These notes report only estimates from a machine-learned model of what the named methods would give, not calculations or measurements. Some random noise has been added.

Here the Eb (neutral pair from neutral constituents, positive means attraction) for the Zn–Li complex (Zn_i–Li_W) in 2H-WSe2 (P6_3/mmc) is given by estimated HSE06 hybrid DFT as about 2.56 eV.
For Ag on Zr's site next to Bi on O's site in HfZrO4 (Pc, an ordered alloy), estimated HSE06 hybrid DFT gives the Eb for neutral pair from neutral constituents (> 0 is attractive) as 5.72 eV.
If estimated HSE06 hybrid DFT is used for interstitial Ta adjacent to a Sr atom occupying a Hf lattice site (Taᵢ–Sr_Hf) in m-hafnium oxide, the resulting association energy (neutral defects, positive if bound) is about 6.1 eV.
The table lists the estimated HSE06 hybrid DFT pairwise binding energy for the first-neighbour pair formed by one Zn atom adsorbed on the sheet and the N-on-Mo substitution in 1L MoTe<sub>2</sub> (remark: all defects neutral) as 3.39 eV.
For Fe replacing Sr paired with vanadium replacing Ti in tetragonal strontium titanium oxide, the estimated HSE06 hybrid DFT binding energy (positive if they attract) (between neutral defects) is 0.8 eV.
Evaluating the E<sub>b</sub> (positive = bound) for neutral defects for the Nb<sub>Al</sub>–Pd<sub>Al</sub> complex in B3 aluminum arsenide with estimated HSE06 hybrid DFT gives 0.6 eV.
Density functional theory with estimated HSE06 hybrid DFT puts the pairing energy (energy cost of separating the pair) for neutral defects for Pd on Si's site next to interstitial Fe in α-quartz SiO2 (P3221) at 7.8 eV.
The estimated HSE06 hybrid DFT result for the pair binding energy for neutral pair from neutral constituents (positive = bound) of a silicon-for-oxygen substitution adjacent to a gallium-for-titanium substitution in anatase (titania) is 0.7 eV.
For reference, the estimated HSE06 hybrid DFT binding energy (positive if they attract) (between neutral defects) for Cl on As's site next to Pt on Ga's site in CuAu-I ordered InGaAs2 (P-4m2, an ordered alloy) is 0.41 eV.
Turning to the chlorine-carbon pair (Cl_{As}–C_{As}) in zinc-blende AlAs, the estimated HSE06 hybrid DFT E_bind (neutral pair from neutral constituents, energy released on pairing) amounts to 2.26 eV.
With exchange and correlation described by estimated HSE06 hybrid DFT, the association energy (neutral defects, energy released on pairing) for Be on Ti's site next to interstitial W in anatase TiO2 (I41/amd) is 4.58 eV.
Result for a substitutional P impurity at the Se site next to a Ti interstitial defect in 2H-tungsten diselenide, estimated HSE06 hybrid DFT level, binding energy (positive if they attract) (between neutral defects): about 2.32 eV.
Note on a molybdenum-on-gallium substitution adjacent to a carbon-on-oxygen substitution (MoGa–CO) in monoclinic gallia: Eb for neutral defects (energy cost of separating the pair) with estimated HSE06 hybrid DFT is 1.2 eV.
Our estimated HSE06 hybrid DFT estimate of the E$_{b}$ for neutral pair from neutral constituents (energy cost of separating the pair) for fluorine on the oxygen site paired with a titanium vacancy defect in anatase (TiO$_{2}$) is 3.5 eV.
For the complex formed by a vanadium interstitial and a Te-on-O substitution in baddeleyite (ZrO$_2$), the binding energy (positive if they attract) (between neutral defects) at the estimated HSE06 hybrid DFT level of theory is about -0.4 eV.
Next is the Sr–Cu complex (SrCa–CuCa) in calcium difluoride (CaF$_2$) (Fm$\bar{3}$m, No. 225), where estimated HSE06 hybrid DFT puts the complex binding energy for neutral pair from neutral constituents (isolated defects minus complex) at 0.9 eV.
The estimated HSE06 hybrid DFT data give the pairwise binding energy for the first-neighbour pair formed by the Pt_W substitutional defect and Ti occupying one W site in 1L WSe<sub>2</sub> (remark: all defects neutral) as about 0.9 eV.
